Estimated by a model fitted to DFT

| Crystal | Functional | Remark | Separation work [J/m2] |
|---|---|---|---|
| Fm-3m TaC(100) on P-4m2 InGaSb2(001) [zincblende (100)] | surrogate r²SCAN+rVV10 | this method failed a lab check: work of separation | 1.19 |
| I-42m V3S(110) covered by Pm-3n V3Sn(100) | surrogate r²SCAN+rVV10 | - | 3.78 |
| Fd-3m SrPd2(100) covered by Im-3m Na(100) | surrogate r²SCAN+rVV10 | - | 1.19 |
| R-3m Bi(0001) on Fm-3m NbN(100) | surrogate r²SCAN+rVV10 | - | 0.81 |
| P63/mmc Hf(0001) covered by P6/mmm YSi2(10-10) | surrogate r²SCAN+rVV10 | - | 3.71 |
| R32 Ni3S2(10-11) covered by P63/mmc NiSb(0001) | surrogate r²SCAN+rVV10 | - | 2.4 |
| P6/mmm AlB2(0001) covered by Cmcm HfTe5(021) | surrogate r²SCAN+rVV10 | - | 1.04 |
| Fm-3m PbSe(110) covered by P-31c Ti6O(0001) | surrogate r²SCAN+rVV10 | this method failed a lab check: work of separation | 2.32 |
| P4/mmm TiAl(101) covered by P63/mmc Er(10-11) | surrogate r²SCAN+rVV10 | - | 2.7 |
| P63/mmc V2AlC(0001) on Pm-3m FeNi3(110) | surrogate r²SCAN+rVV10 | - | 5.54 |
| P-6m2 WC(10-10) covered by Fm-3m Co2MnGe(110) | surrogate r²SCAN+rVV10 | - | 4.27 |
| Pnnm FeP2(010) covered by Fm-3m Rb2O(111) | surrogate r²SCAN+rVV10 | - | 0.53 |